Output of a DFT surrogate for known or invented materials (not first-principles results)

[ML-r2SCAN] Al2MnF8 (space group Immm): conduction-band effective mass = 0.7 m₀